{"formula": "spinel ZnRh₂O₄ (111)/hexagonal ZnO (0001)A", "xc": "ML-r2SCAN+rVV10 with HSE06 band edges", "valence-band edge of ZnRh₂O₄ above that of ZnO [eV]": 0.43}
{"formula": "cubic MgSe (100)/rhombohedral NaInS₂ (101̄4)", "xc": "ML-r2SCAN+rVV10 with HSE06 band edges", "valence-band edge of MgSe above that of NaInS₂ [eV]": 0.87}
{"formula": "tetragonal SnO₂ (100)/monoclinic Te₂O₅ (100)", "xc": "ML-r2SCAN+rVV10 with HSE06 band edges", "valence-band edge of SnO₂ above that of Te₂O₅ [eV]": -0.35}
{"formula": "orthorhombic KO (110)/tetragonal ZnGa₂S₄ (100)", "xc": "ML-r2SCAN+rVV10 with HSE06 band edges", "valence-band edge of KO above that of ZnGa₂S₄ [eV]": 1.82}
{"formula": "hexagonal InN (0001)B/trigonal CaZn₂P₂ (101̄1)", "xc": "ML-r2SCAN+rVV10 with HSE06 band edges", "valence-band edge of InN above that of CaZn₂P₂ [eV]": -1.23}
{"formula": "I-43m Li3NbO4(110) on Cmcm Sr2Ta2O7(010), fit 2", "xc": "ML-r2SCAN+rVV10 with HSE06 band edges", "valence-band edge of Li₃NbO₄ above that of Sr₂Ta₂O₇ [eV]": 0.28}
{"formula": "rock-salt NdN (100)/rhombohedral MgPdF₆ (011̄2)", "xc": "ML-r2SCAN+rVV10 with HSE06 band edges", "remark": "4f levels left out", "valence-band edge of NdN above that of MgPdF₆ [eV]": 3.15}
{"formula": "P42/mnm GeO2(101) on R-3m RbLuS2(0001)", "xc": "ML-r2SCAN+rVV10 with HSE06 band edges", "valence-band edge of GeO₂ above that of RbLuS₂ [eV]": -3.23}
{"formula": "R-3 MgTiO3(0001) on Pnma Sb2S3(100)", "xc": "ML-r2SCAN+rVV10 with HSE06 band edges", "valence-band edge of MgTiO₃ above that of Sb₂S₃ [eV]": -1.17}
{"formula": "tetragonal SnO₂ (100)/tetragonal ZnCN₂ (110)", "xc": "ML-r2SCAN+rVV10 with HSE06 band edges", "valence-band edge of SnO₂ above that of ZnCN₂ [eV]": -1.55}
{"formula": "tetragonal BaAu₂O₄ (100)/orthorhombic AlInN₂ (010) [wurtzite (10-10)]", "xc": "ML-r2SCAN+rVV10 with HSE06 band edges", "valence-band edge of BaAu₂O₄ above that of AlInN₂ [eV]": -0.45}
{"formula": "cubic La₂Hf₂O₇ (110)/pyrite-type RuSe₂ (100)", "xc": "ML-r2SCAN+rVV10 with HSE06 band edges", "valence-band edge of La₂Hf₂O₇ above that of RuSe₂ [eV]": -1.47}
{"formula": "hexagonal SrAs (101̄0)/tetragonal Bi₂O₂Se (103)", "xc": "ML-r2SCAN+rVV10 with HSE06 band edges", "valence-band edge of SrAs above that of Bi₂O₂Se [eV]": 1.03}
{"formula": "cubic C (110)/spinel Mg₂GeO₄ (110)", "xc": "ML-r2SCAN+rVV10 with HSE06 band edges", "valence-band edge of C above that of Mg₂GeO₄ [eV]": 1.75}
{"formula": "cubic BaO (100)/tetragonal La₂O₂Te (101)", "xc": "ML-r2SCAN+rVV10 with HSE06 band edges", "valence-band edge of BaO above that of La₂O₂Te [eV]": -1.38}
{"formula": "hexagonal Si₃N₄ (112̄0)/orthorhombic Ag₂BaSnSe₄ (010)", "xc": "ML-r2SCAN+rVV10 with HSE06 band edges", "valence-band edge of Si₃N₄ above that of Ag₂BaSnSe₄ [eV]": -2.63}